Estimates only: a machine-learned model predicted what each named method would give, and no value below is a calculation or measurement. Some random noise has been added.

If estimated HSE06 is used for the AsN2V cluster in germanium, the resulting total neutral-cluster binding energy is 4.78 eV.
For the best-site segregation energy (interface minus semiconductor interior) of the Ti_i defect at the plane of contact between Y5Ge3 and Si(001) (remark: an idealized interface), estimated r2SCAN yields -1.4 eV.
For a system consisting of interstitial B at the buried interface of YGa2 (relaxed from COD 1523117)-covered SiGe(110) (remark: an idealized interface), the estimated r2SCAN solute segregation energy (energy with the dopant at its preferred interface site less that with it in the semiconductor) is -3.1 eV.
Based on estimated HSE06, the total binding energy for a monovacancy with one N and three S substituted in its first shell in silicon (remark: all defects neutral) is estimated at about 10.8 eV.
